Machine-learning estimates, not calculations

## silicon carbide (SiC) in F-43m, Cu diffusing interstitially, 3C, 2+ charge state
estimated DFT (r2SCAN) results
migration barrier: 2.01 eV

## m-hafnium oxide, Te_O–N_O pair
ML-estimated hybrid DFT (HSE06) results
binding energy (positive if they attract) (N_O(-1) + Te_O(-2) → N_O–Te_O(-3)): 0.03 eV